Machine-learning estimates for known or invented materials.

| Crystal | Method | Remark | Separation work [J/m^2] |
|---|---|---|---|
| BL Pb5S2I6 | ML-r2SCAN+rVV10 | this method failed a lab check | 0.220 |
| BL Li3TeO3(OH) | ML-r2SCAN+rVV10 | this method failed a lab check | 0.290 |
| bilayer HfTiS4 | ML-r2SCAN+rVV10 | this method failed a lab check | 0.291 |
| BL SrTeO3 | ML-r2SCAN+rVV10 | this method failed a lab check | 0.360 |
| BL FeOI2 | ML-r2SCAN+rVV10 | this method failed a lab check | 0.268 |
| BL TaNiSe2 | ML-r2SCAN+rVV10 | this method failed a lab check | 0.364 |
| BL Nb2PtS6 | ML-r2SCAN+rVV10 | this method failed a lab check | 0.352 |
| BL NaAuI4 | ML-r2SCAN+rVV10 | this method failed a lab check | 0.240 |
| bilayer CdMn4N2H4Cl2 | ML-r2SCAN+rVV10 | this method failed a lab check | 0.374 |
| bilayer SrHI | ML-r2SCAN+rVV10 | this method failed a lab check | 0.251 |
| BL Nb3TeI7 | ML-r2SCAN+rVV10 | this method failed a lab check | 0.259 |
| BL NbIrTe4 | ML-r2SCAN+rVV10 | this method failed a lab check | 0.364 |
| bilayer NaVCl6 | ML-r2SCAN+rVV10 | this method failed a lab check | 0.236 |
| BL InSnAs3 | ML-r2SCAN+rVV10 | this method failed a lab check | 0.351 |
| BL AgC2S2O6F6 | ML-r2SCAN+rVV10 | this method failed a lab check | 0.157 |
| bilayer CrSe | ML-r2SCAN+rVV10 | this method failed a lab check | 0.410 |